LiScTe2 (I41/amd) was studied in ML-DFT-r2SCAN, where its mean lattice thermal conductivity with one isotope of each element at 300 K by the Boltzmann equation in r2SCAN equals 2.21 W/(m K).
Within ML-r2SCAN+D4, tetragonal TlHfO$_5$As (P4$_1$, No. 76) (temperature: 300) is found to have a mean lattice thermal conductivity with one isotope of each element at 300 K by the Boltzmann equation in r2SCAN of 0.90 W/(m K).
trigonal Re$_2$HgO$_8$ (P$\bar{3}$, No. 147) (temperature: 300 K) was studied in ML-DFT-r2SCAN, where its isotopically pure lattice thermal conductivity equals 0.98 W/(m K).
Within ML-DFT-r2SCAN, trigonal rubidium hexafluorostannate(IV) (P$\bar{3}$m1, No. 164) (temperature: 300 K) is found to have an isotopically pure lattice thermal conductivity of 0.94 W/(m K).
Within ML-r2SCAN+rVV10, monoclinic Hg$_2$Ge$_2$SbP$_3$ (C2, No. 5) is found to have a mean lattice thermal conductivity with one isotope of each element at 300 K by the Boltzmann equation in r2SCAN of 1.34 W/(m K).
Within ML-DFT-r2SCAN, orthorhombic Al$_4$Pt$_2$Ir$_4$NbTa$_5$Sb$_2$ (C222, No. 21) is found to have a mean lattice thermal conductivity with one isotope of each element at 300 K by the Boltzmann equation in r2SCAN of 21.5 W/(m K).
Gd6PbS7N2O12 (P3221) (at 300 K) was studied in ML-DFT-r2SCAN, where its isotopically pure lattice thermal conductivity equals 1.02 W/(m K).
Within ML-DFT-r2SCAN, Mg2ZrO4 (P-4m2) is found to have a mean lattice thermal conductivity with one isotope of each element at 300 K by the Boltzmann equation in r2SCAN of 13.2 W/(m K).
La2YSb2AsO12 (P21/c) (at 300 K) was studied in ML-r2SCAN+U, where its isotopically pure lattice thermal conductivity equals 4.0 W/(m K).
Within ML-DFT-r2SCAN, YAgOTe (P4/nmm) is found to have a mean lattice thermal conductivity with one isotope of each element at 300 K by the Boltzmann equation in r2SCAN of 1.58 W/(m K).
Within ML-DFT-r2SCAN, MgB50C2 (P222) (temperature: 300) is found to have a mean lattice thermal conductivity with one isotope of each element at 300 K by the Boltzmann equation in r2SCAN of 19.1 W/(m K).
orthorhombic HfMnSr$_4$O$_8$ (Cmmm, No. 65) (temperature: 300 K) was studied in ML-r2SCAN+U, where its isotopically pure lattice thermal conductivity equals 5.0 W/(m K).
hexagonal TaMg$_3$KSi$_9$O$_{24}$ (P$\bar{6}$c2, No. 188) was studied in ML-DFT-r2SCAN, where its mean lattice thermal conductivity with one isotope of each element at 300 K by the Boltzmann equation in r2SCAN equals 2.93 W/(m K).
rhombohedral LuZnSbS (R3m, No. 160) was studied in ML-r2SCAN+rVV10, where its mean lattice thermal conductivity with one isotope of each element at 300 K by the Boltzmann equation in r2SCAN equals 3.4 W/(m K).
Within ML-r2SCAN+U, Mn2Ge(P2O7)2 (C2/c) (at 300 K) is found to have an isotopically pure lattice thermal conductivity of 2.04 W/(m K).
tetragonal Ga$_3$MgGeP$_5$ (I$\bar{4}$2d, No. 122) (temperature: 300) was studied in ML-DFT-r2SCAN, where its mean lattice thermal conductivity with one isotope of each element at 300 K by the Boltzmann equation in r2SCAN equals 39 W/(m K).
Within ML-r2SCAN+rVV10, trigonal Al$_4$Ca$_2$SiGeN$_8$ (P$\bar{3}$1m, No. 162) is found to have a mean lattice thermal conductivity with one isotope of each element at 300 K by the Boltzmann equation in r2SCAN of 27.5 W/(m K).
Within ML-DFT-r2SCAN, tetragonal V$_8$IrY$_7$O$_{32}$ (I$\bar{4}$, No. 82) (temperature: 300 K) is found to have an isotopically pure lattice thermal conductivity of 3.7 W/(m K).
C16H22N2O4S (P1) (at 300 K) was studied in ML-DFT-r2SCAN, where its isotopically pure lattice thermal conductivity equals 1.30 W/(m K).
cubic Zn$_{26}$PbS$_{27}$ (F$\bar{4}$3m, No. 216) (temperature: 300 K) was studied in ML-r2SCAN+rVV10, where its isotopically pure lattice thermal conductivity equals 11.2 W/(m K).
Within ML-r2SCAN+rVV10, Rb2Mn3Se4 (Ibam) (at 300 K) is found to have an isotopically pure lattice thermal conductivity of 1.36 W/(m K).
monoclinic Zr$_2$Ac$_2$O$_7$ (P2$_1$/c, No. 14) (temperature: 300) was studied in ML-DFT-r2SCAN, where its mean lattice thermal conductivity with one isotope of each element at 300 K by the Boltzmann equation in r2SCAN equals 1.77 W/(m K).
Cr4Hg3Rh2Se12 (P1) (at 300 K) was studied in ML-DFT-r2SCAN, where its isotopically pure lattice thermal conductivity equals 1.77 W/(m K).
cubic YLiRb$_2$F$_6$ (Fm$\bar{3}$m, No. 225) (temperature: 300 K) was studied in ML-DFT-r2SCAN, where its isotopically pure lattice thermal conductivity equals 1.28 W/(m K).